According to ML-r2SCAN, from the Fermi surface, the Mo-Pt-Al compound Mo$_2$PtAl$_3$ (P6$_3$/mmc) has a mean plasma frequency of 3.36 eV.